However they are worded, all statements below give machine-learned estimates of the named method's results, not calculations or measurements. Some random noise has been added.

ML-predicted HSE06 hybrid DFT puts the binding energy of the complex for neutral defects (isolated defects minus complex) for a vacancy–Ru defect pair (v_O–Ru_N) in sinoite (disilicon dinitride oxide) at 2.6 eV.
For F on Ge's site next to Zn on Ge's site in zinc-blende SiGe (F-43m, an ordered alloy), ML-predicted HSE06 hybrid DFT gives the E_b (neutral defects, positive if bound) as 1.16 eV.
As for C on Al's site next to interstitial Zn in zinc-blende AlAs (F-43m), the pairing energy for neutral pair from neutral constituents (energy released on pairing) with ML-predicted HSE06 hybrid DFT comes out at about 1.7 eV.
This section concerns the B adatom next to the Te monovacancy in MoTe2 monolayer (remark: all defects neutral), whose binding energy in ML-predicted HSE06 hybrid DFT is 2.26 eV.
